Task: estimate the ML-r2SCAN+U result for Sr2MnWO6 (R3, no. 146).
Answer: effective hole mass for density of states calculations 10.2 m_0

Task: estimate the ML-r2SCAN+rVV10 result for Ca24LaU2Bi18 (R-3, no. 148).
Answer: effective hole mass for density of states calculations 6.2 m_0

Q: What does ML-r2SCAN give for Cs2AuIF8 (Immm, no. 71)?
A: The effective hole mass for density of states calculations is 12.1 m_0.

Task: estimate the ML-r2SCAN+rVV10 result for InAlTe3 (C2/m, no. 12).
Answer: effective hole mass for density of states calculations 1.47 m_0

Q: What does ML-r2SCAN+rVV10 give for Cs3KNaCl5 (P31m, no. 157)?
A: The effective hole mass for density of states calculations is 10.4 m_0.

Task: estimate the ML-r2SCAN+U result for Ca6RuO8 (Fm-3m, no. 225).
Answer: effective hole mass for density of states calculations 7.1 m_0

Task: estimate the ML-r2SCAN+rVV10 result for Na2TiSb2S6 (C2/m, no. 12).
Answer: effective hole mass for density of states calculations 0.92 m_0

Task: estimate the ML-r2SCAN+rVV10 result for Rb2MgNp2Te6 (C2/m).
Answer: effective hole mass for density of states calculations 5.0 m_0